Crystal & Space group & Method & Estimated electronic band gap [eV] \\
\hline
Ge12H15NOS & P-1 & ML-HSE06 & 2.51 \\
NaLiCuPO4 & P3_2 & ML-HSE06 & 4.17 \\
Cs2BaF4 & I4/mmm & ML-HSE06 & 7.19 \\
Sc3In3SnBi & P4/mmm & ML-HSE06 & 0.00 \\
Na4Mo19Cl45 & P41212 & ML-HSE06 & 1.69 \\
Zn2In4HgTe8Se & Cmc2_1 & ML-HSE06 & 1.32 \\
HgAl2GeAs4 & I-42m & ML-HSE06 & 1.31 \\
Tl2UGeS4 & P2_12_12 & ML-HSE06 & 1.92 \\
SrAgBi & P-62m & ML-HSE06 & 0.00 \\
BiMnInO6 & P-31c & ML-HSE06 & 2.46 \\
AgAlTe2 & P3m1 & ML-HSE06 & 0.72 \\
Rb4LiGd2AgCl12 & Fm-3m & ML-HSE06 & 5.11 \\
ZnGaCu5O5 & P4mm & ML-HSE06 & 1.58 \\
Rb2Mg4Sn2Te6Se & I2_13 & ML-HSE06 & 2.16 \\
K4NaCu3F12 & Im-3m & ML-HSE06 & 0.05 \\
Ge2InNpBr8 & P2/m & ML-HSE06 & 2.56 \\
Hf12Ti8Te5C6Se5O4 & P1 & ML-HSE06 & 0.00 \\
La3Ti2O4N3 & I-4m2 & ML-HSE06 & 1.85 \\
C14H18CdO12W2 & P-1 & ML-HSE06 & 3.96 \\
Sc3RhPt2Sn3 & P2_1/m & ML-HSE06 & 0.00 \\
BrSi9 & R3m & ML-HSE06+D3 & 0.90 \\
Sc6Ga3As2PO18 & P4mm & ML-HSE06 & 3.57 \\
Ca3ZnCoO6 & Cmcm & ML-HSE06 & 2.49 \\
Li6Ga2Si3Se8S3 & Cmc2_1 & ML-DD-r2SCANH & 3.82 \\